## Al₂LiO₆Ta [Pmn2₁]
ML-hybrid DFT (HSE06) results
estimated electronic band gap: 5.6 eV

## O₄PbS [P1̄]
ML-DFT (r2SCAN) results
G: 21 GPa

## BaLaPd₂ [P2₁/m]
ML-DFT (r2SCAN) results
ωp: 3.4 eV

## Rb2SrPbF6 [P21/c]
ML-r²SCAN+U and HSE06 results
static dielectric constant ε0: 10

## Au₃Cs₂InLi₂Se₆Tl [P1̄]
ML-r²SCAN and r²SCAN+rVV10 results
static dielectric constant ε0: 12

## CoCrIrW [Pmmm]
ML-DFT (r2SCAN) results
estimated electronic band gap: 0.0 eV

## Pd(111)/ML HfSe₂
ML-r²SCAN+rVV10 with HSE06 band edges results
remark: this method failed a lab check
electron Schottky barrier: 0.4 eV

## Lu₆Te₁₅Y₄ [C2/m]
ML-DFT (r2SCAN) results
electron effective mass: 0.5 m₀